Estimated by a model fitted to DFT

{"compound": "Mo₂GaC(0001)/CuBSe₂(103)", "method": "surrogate r²SCAN+rVV10", "remark": "this method failed a lab check: work of separation", "work of separation [J m⁻²]": 2.8}
{"compound": "MoSe₂(0001)/Ca₃WO₆(010)", "method": "surrogate r²SCAN+rVV10", "work of separation [J m⁻²]": 0.35}
{"compound": "Yb(100)/orthorhombic CaSnO₃(010)", "method": "surrogate r²SCAN+rVV10", "remark": "this method failed a lab check: work of separation", "work of separation [J m⁻²]": 3.05}
{"compound": "Ti₃AlC₂(0001)/TaSb₂(101̄)", "method": "surrogate r²SCAN+rVV10", "work of separation [J m⁻²]": 2.7}
{"compound": "MnGa(001)/orthorhombic perovskite BaTiO₃(100)", "method": "surrogate r²SCAN+rVV10", "remark": "this method failed a lab check: work of separation", "work of separation [J m⁻²]": 2.59}
{"compound": "Fd-3m LaMg2(111) on P63/mmc WS2(0001)", "method": "surrogate r²SCAN+rVV10", "remark": "this method failed a lab check: work of separation", "work of separation [J m⁻²]": 1.11}
{"compound": "Pnma NdRhO3(100) on F-43m DyNiSb(110)", "method": "surrogate r²SCAN+rVV10", "work of separation [J m⁻²]": 2.78}
{"compound": "HfB₁₂(100)/Ir₃Si(001)", "method": "surrogate r²SCAN+rVV10", "work of separation [J m⁻²]": 5.52}
{"compound": "Ru(101̄1)/ThCu₂P₂(101̄1)", "method": "surrogate r²SCAN+rVV10", "remark": "this method failed a lab check: work of separation", "work of separation [J m⁻²]": 3.08}
{"compound": "HoRh(110)/InSb(100)", "method": "surrogate r²SCAN+rVV10", "remark": "this method failed a lab check: work of separation", "work of separation [J m⁻²]": 1.94}
{"compound": "P4/mbm Mo3B2(100) on P-6m2 NbN(10-11)", "method": "surrogate r²SCAN+rVV10", "work of separation [J m⁻²]": 4.29}
{"compound": "NbRu(101)/MoSi₂(110)", "method": "surrogate r²SCAN+rVV10", "work of separation [J m⁻²]": 4.57}
{"compound": "RbSmS₂(0001)/ZnTe(111)B", "method": "surrogate r²SCAN+rVV10", "work of separation [J m⁻²]": 0.48}
{"compound": "InGaN₂(010) [wurtzite (10-10)]/CaCl₂(100)", "method": "surrogate r²SCAN+rVV10", "work of separation [J m⁻²]": 0.59}
{"compound": "Cu(001)/Ca-terminated orthorhombic perovskite-type CaSnO₃(010)", "method": "surrogate r²SCAN+rVV10", "remark": "this method failed a lab check: a work of adhesion's change between two substrates", "work of separation [J m⁻²]": 1.11}
{"compound": "MnTiO₃(011̄2)/BeSe(110)", "method": "surrogate r²SCAN+rVV10", "work of separation [J m⁻²]": 1.06}